Properties predicted by machine learning.

According to ML-evGW0, Cs4SnAs4PdSe12 in Cc has an estimated energy band gap of 2.29 eV. According to ML-DD-r²SCANH with spin-orbit coupling, CaSO3 in P21/c has an estimated energy band gap of 8.33 eV. At the ML-hybrid DFT (HSE06) level, FeSnO3F in Amm2 shows an estimated energy band gap of 3.41 eV. According to ML-hybrid DFT (HSE06), SrPb2O2I2 in P-3m1 has an estimated energy band gap of 3.12 eV. At the ML-hybrid DFT (HSE06) level, Sr8BiAs5 in I-4 shows an estimated energy band gap of 0.00 eV. According to ML-hybrid DFT (HSE06), MnS2 in Pa-3 has an estimated energy band gap of 2.19 eV. At the ML-GW (G₀W₀@r²SCAN) level, GeW2O7 in C2/c shows an estimated energy band gap of 1.28 eV. At the ML-hybrid DFT (HSE06) level, Rb6Zn9Te2Se16 in P42/m shows an estimated energy band gap of 1.98 eV.